ML-r2SCAN+rVV10 gives rhombohedral Ag₇SnTe₆ (space group R3) (remark: without LO-TO splitting) an ω_max(Γ) of 160 cm⁻¹.